Compound & Method & Remark & W_sep [J m⁻²] \\
\hline
CoAl(110) on LiTaO3(11−20) (lithium niobate structure) & ML-r2SCAN+rVV10 & this method failed a lab check & 1.56 \\
CaF2(110)–Sn(100) interface & ML-r2SCAN+rVV10 & this method failed a lab check & 0.33 \\
CdF2(111)–Nb(110) interface & ML-r2SCAN+rVV10 & this method failed a lab check & 1.74 \\
CuAu(101) on NiSi(210) (MnP structure) & ML-r2SCAN+rVV10 & this method failed a lab check & 2.68 \\
Rh(001) on TaN-ended TaN(11−21) (ε-TaN structure) & ML-r2SCAN+rVV10 & this method failed a lab check & 4.23 \\
Ta(110) on Mo-ended Mo3Si(001) (A15 structure) & ML-r2SCAN+rVV10 & this method failed a lab check & 4.63 \\
TiN(001) on CaSnO3(001) (orthorhombic perovskite structure) & ML-r2SCAN+rVV10 & this method failed a lab check & 2.09 \\
Au(001) on Ti-ended Ti5Si3(10−11) (Mn5Si3 structure) & ML-r2SCAN+rVV10 & this method failed a lab check & 3.53 \\
OsB2(210)–Ni(111) interface & ML-r2SCAN+rVV10 & this method failed a lab check & 3.84 \\
NbB(010)–Pt(001) interface & ML-r2SCAN+rVV10 & this method failed a lab check & 5.48 \\
ZrC(001)–Rh(111) interface & ML-r2SCAN+rVV10 & this method failed a lab check & 3.57 \\
corundum-type In2O3(01−12)–Mo(110) interface & ML-r2SCAN+rVV10 & this method failed a lab check & 2.88 \\
CoAl(110) on Nb2O5(111) (B-type pentoxide structure) & ML-r2SCAN+rVV10 & this method failed a lab check & 1.27 \\
Ir(001) on ZnTiO3(10−14) (ilmenite structure) & ML-r2SCAN+rVV10 & this method failed a lab check & 1.66 \\
B-terminated MgB2(0001)–K(110) interface & ML-r2SCAN+rVV10 & this method failed a lab check & 1.84 \\
Bi(0001) on MoSi-ended Mo5Si3(110) (W5Si3 structure) & ML-r2SCAN+rVV10 & this method failed a lab check & 1.54 \\
TiB(101)–Rh(111) interface & ML-r2SCAN+rVV10 & this method failed a lab check & 4.97 \\
Fe(110) on BaSO4(001) (baryte structure) & ML-r2SCAN+rVV10 & this method failed a lab check & 0.59 \\
Re(0001) on BaO-ended BaZrO3(001) (cubic perovskite structure) & ML-r2SCAN+rVV10 & this method failed a lab check & 0.86 \\
Cd(0001) on CaZrO3(001) (orthorhombic perovskite structure) & ML-r2SCAN+rVV10 & this method failed a lab check & 0.62 \\
W2C(111)–Mo(110) interface & ML-r2SCAN+rVV10 & this method failed a lab check & 4.49 \\
Pb(111) on LaGaO3(010) (orthorhombic perovskite structure) & ML-r2SCAN+rVV10 & this method failed a lab check & 1.42 \\
NiSi2(111)–Fe(110) interface & ML-r2SCAN+rVV10 & this method failed a lab check & 3.59 \\
ZrSi2(001)–Pb(111) interface & ML-r2SCAN+rVV10 & this method failed a lab check & 1.20 \\
Pt(001) on RuO2(100) (rutile structure) & ML-r2SCAN+rVV10 & this method failed a lab check & 2.04 \\
BaO(001)–Pb(111) interface & ML-r2SCAN+rVV10 & this method failed a lab check & 0.53 \\
NbB(111)–Sr(111) interface & ML-r2SCAN+rVV10 & this method failed a lab check & 1.95 \\
HfGeO4(112)–Pt(001) interface & ML-r2SCAN+rVV10 & this method failed a lab check & 1.71 \\
ThO2(111)–Sc(0001) interface & ML-r2SCAN+rVV10 & this method failed a lab check & 1.56 \\
Co(0001) on BiOCl(001) (matlockite structure) & ML-r2SCAN+rVV10 & this method failed a lab check & 0.47 \\
La(001) on NaCl(001) (rock salt structure) & ML-r2SCAN+rVV10 & this method failed a lab check & 0.40 \\
Au(111) on V2O5(001) (shcherbinaite structure) & ML-r2SCAN+rVV10 & this method failed a lab check & 0.48 \\